Values estimated by a neural network.

amorphous Co30B23Fe31Si16 by ML-DFT-r2SCAN (remark: a learned potential made the glass) => energy of formation ΔE_f -0.1 eV per atom